Predictions of a model fitted to DFT for possibly hypothetical materials.

Compound & Functional & Remark & per-atom formation energy [eV atom⁻¹] \\
\hline
a-Si:H (28 at.% H, 2.316 g/cc) & ML-r²SCAN+rVV10 & a learned potential made the glass & 0.25 \\
a-Zn–H (68 at.% Zn and 32 at.% H, 1.927 g/cc) & ML-r²SCAN+rVV10 & a learned potential made the glass & 0.11 \\
amorphous silicon boron aluminum oxide (B/(Si+B+Al) = 0.09, Al/(Si+B+Al) = 0.08) & ML-r²SCAN+rVV10 & a learned potential made the glass & -2.94 \\
amorphous La38Hf37Al25 oxide & ML-r²SCAN+rVV10 & a learned potential made the glass & -3.65 \\
Fe–Al–B metallic glass (77 at.% Fe, 4 at.% Al and 19 at.% B) & ML-r²SCAN & a learned potential made the glass & 0.01 \\
amorphous Co49Ta22Ni21Si8 & ML-r²SCAN & a learned potential made the glass & -0.07 \\
a-Sn-In-Ga-O (cation ratio Sn:In:Ga = 42:32:26) & ML-r²SCAN+rVV10 & a learned potential made the glass & -1.82 \\
a-Hf-Zr-Si-O-N (cation ratio Hf:Zr:Si = 45:46:9, N/(N+O) = 0.22) & ML-r²SCAN+rVV10 & a learned potential made the glass & -3.15 \\
a-Se–S (77 at.% Se and 23 at.% S) & ML-r²SCAN+rVV10 & a learned potential made the glass & 0.10 \\
Al–Sn–B–P metallic glass (60 at.% Al, 4 at.% Sn, 31 at.% B and 5 at.% P) & ML-r²SCAN & a learned potential made the glass & 0.05 \\
Ni–Zr–C metallic glass (69 at.% Ni, 8 at.% Zr and 23 at.% C) & ML-r²SCAN & a learned potential made the glass & 0.03 \\
a-Co–C–H (43 at.% Co, 45 at.% C and 12 at.% H, 2.218 g/cc) & ML-r²SCAN+rVV10 & a learned potential made the glass & 0.43 \\
a-SiN (atomic ratio Si:N = 77:23, 1.901 g/cc) & ML-r²SCAN+rVV10 & a learned potential made the glass & -0.04 \\
a-Sn–C–N–H (32 at.% Sn, 12 at.% C, 28 at.% N and 28 at.% H, 2.007 g/cc) & ML-r²SCAN+rVV10 & a learned potential made the glass & -0.03 \\
amorphous Si59K31B10 oxide & ML-r²SCAN+rVV10 & a learned potential made the glass & -2.78 \\
a-SnSiWO$_{x}$ (Sn:Si:W = 53:32:15) & ML-r²SCAN+rVV10 & a learned potential made the glass & -2.14 \\